Estimates for ideal, clean interfaces

compound & theory & remark & result \\
\hline
Pm-3m ScAl3(100) on Pm-3m CoAl(110) & surrogate r²SCAN+rVV10 & - & ideal work of separation (W_sep) 3.6 J/m^2 \\
film of monoclinic Ni3Sn4(001) on L12 NbIr3(100) & surrogate r²SCAN+rVV10 & - & ideal work of separation (W_sep) 3.9 J/m^2 \\
film of cubic FeCo(110) on C15 NdMg2(100) & surrogate r²SCAN+rVV10 & - & ideal work of separation (W_sep) 2.9 J/m^2 \\
film of tetragonal Ti5Te4(110) on rhombohedral BaSnF6(10-10) & surrogate r²SCAN+rVV10 & this method failed a lab check: work of separation & ideal work of separation (W_sep) 0.4 J/m^2 \\
film of rhombohedral B6As(01-12) on tetragonal Sr2ZnN2(110) & surrogate r²SCAN+rVV10 & - & ideal work of separation (W_sep) 2 J/m^2 \\
Ca(001)/TiAl-terminated antiperovskite-structured Ti3AlC(001) & surrogate r²SCAN+rVV10 & this method has passed no lab check, and failed one on pairs that react & separation work 1.5 J/m^2 \\
film of monoclinic ZrSe3(001) on perovskite CaSnO3(010) & surrogate r²SCAN+rVV10 & - & ideal work of separation (W_sep) 0.4 J/m^2 \\
Fm-3m SrPo(100) on Fm-3m HfO2(110) & surrogate r²SCAN+rVV10 & - & ideal work of separation (W_sep) 0.7 J/m^2 \\